# Neural-network predictions for real and hypothetical materials (not calculations)

La2SiO5(−101) with a Cr(110) overlayer
functional: ML-r²SCAN+rVV10
remark: this method failed a lab check
W_sep: 1.46 J m-2

Ag7S4 (Pnma), (101) surface
functional: ML-r2SCAN
vacuum work function: 5.38 eV

Mg4RuRh6As6 (No. 229), (110)-oriented surface
functional: an ML model of the study of adsorption in HSE06 (starting from r²SCAN's structures)
HSE06 adsorption energy of H2O: -0.71 eV

CaGa6Te10 (No. 5)
functional: ML-r²SCAN+rVV10
me*: 0.49 m_0

CaPdMnO4 (No. 74), (011)-oriented surface, from the bulk band edges
functional: ML-HSE06
E_vac − E_VBM: 3.82 eV

1L WSe2 contacted by Rh(100)
functional: ML-r²SCAN+rVV10
unrelaxed interfacial cleavage energy: 1.35 J m-2

Ba6Bi2AsS (No. 14)
functional: ML-r²SCAN+rVV10
predicted E_gap: 0.00 eV

Sc5CrSnS6 (No. 99)
functional: ML-r2SCAN
shear modulus G: 48.9 GPa

InGaAs (In fraction 0.25)/AlP, pseudomorphic on AlP(001)
functional: ML-HSE06 + SOC
remark: this method failed a lab check
conduction band lineup (AlP measured from In0.25Ga0.75As): -0.24 eV

SrCO3 (No. 62), (102)-oriented surface
functional: ML-r2SCAN
E_vac − E_VBM: 5.49 eV

non-crystalline hafnium silicon oxynitride (Hf0.79Si0.21O0.898N0.735)
functional: ML-r²SCAN with HSE06's shift
remark: a learned potential made the glass; this method failed a lab check
predicted optical band gap (Tauc): 3.57 eV

amorphous Co–Y–Mo (86 at.% Co, 8 at.% Y and 6 at.% Mo)
functional: ML-r2SCAN
remark: a learned potential made the glass; the modulus is about 15% above a fully relaxed glass's
Young's modulus: 133 GPa

CdS/Al0.375Ga0.625As0.5625Sb0.4375, pseudomorphic on GaAs(001)
functional: ML-HSE06 + SOC
remark: this method failed a lab check
conduction band lineup (Al0.375Ga0.625As0.5625Sb0.4375 measured from CdS): 0.97 eV

non-crystalline Sn0.43Ge0.34Sb0.23
functional: ML-r²SCAN with HSE06's shift
remark: a learned potential made the glass; this method failed a lab check
predicted optical band gap (Tauc): 0.27 eV

MgZnO (Mg fraction 0.1875)/InGaN (In fraction 0.0625), pseudomorphic on In0.125Al0.875N(0001)
functional: ML-HSE06 + SOC
remark: this method failed a lab check
valence band lineup (Mg0.1875Zn0.8125O measured from In0.0625Ga0.9375N): -0.14 eV

pyrochlore KTaO3, Ta(i) center
functional: ML-HSE06
remark: further charges may be stable
trap level Et − Ev (0/−1): 4.07 eV

Be2NbO4Cl (No. 57), (010)-oriented surface, from the bulk band edges
functional: ML-r2SCAN
E_vac − E_VBM: 8.23 eV

Ca2Y10Mg3Au15 (No. 164)
functional: ML-r2SCAN
predicted E_gap: 0.00 eV

amorphous Mg69B31 oxide
functional: ML-r²SCAN+rVV10
remark: a learned potential made the glass
mass per unit volume: 2.77 g/cc

Ga8C5S2 (No. 164)
functional: ML-HSE06
predicted E_gap: 1.08 eV

Na5Ni3Mn2O10 (No. 1)
functional: ML-r²SCAN+U
compression modulus: 122 GPa

V5Si3 contact to GaN(000-1)
functional: ML-r²SCAN with HSE06 band edges
remark: this method failed a lab check
electron barrier height: 0.61 eV

non-crystalline Si0.46In0.3Ta0.24O1.97
functional: ML-r²SCAN with HSE06's shift
remark: a learned potential made the glass; this method failed a lab check
predicted optical band gap (Tauc): 4.70 eV

Sr2HfSnO6 (No. 225)
functional: ML-r2SCAN
mean linear CTE at room temperature: 7.0 ppm/°C

non-crystalline Ta0.88Zn0.12Ox
functional: ML-r²SCAN with HSE06's shift
remark: a learned potential made the glass; this method failed a lab check
predicted optical band gap (Tauc): 4.67 eV

non-crystalline Se0.45Y0.43Ga0.12
functional: ML-r²SCAN+rVV10
remark: a learned potential made the glass
formation energy relative to the pure elements: -1.55 eV per atom

Ba3Ce6Fe2GeS15 (P1), Fe migration by the vacancy mechanism, charge: 2, path: the easiest
functional: ML-r²SCAN+rVV10 on a learned potential's paths
activation energy for migration: 1.15 eV

CaY2Mg (No. 123), (103)-oriented surface
functional: ML-r2SCAN
vacuum work function: 3.13 eV

MgSn2O3 (Pnma), Ce on Sn's site, in the growth that favours it most
functional: ML-r²SCAN with HSE06 band edges
remark: further charges may be stable
defect formation enthalpy with the Fermi energy at midgap: 2.12 eV

ZnTe/In0.4375Al0.5625As0.4375P0.5625, pseudomorphic on GaAs(001)
functional: ML-HSE06 + SOC
remark: this method failed a lab check
conduction band lineup (In0.4375Al0.5625As0.4375P0.5625 measured from ZnTe): -0.41 eV

Rb2Zn5Au5 (No. 47)
functional: ML-r2SCAN
r2SCAN plasma frequency: 5.33 eV

non-crystalline Se0.68Ag0.19Te0.13
functional: ML-r²SCAN+rVV10
remark: a learned potential made the glass
mass per unit volume: 5.60 g/cc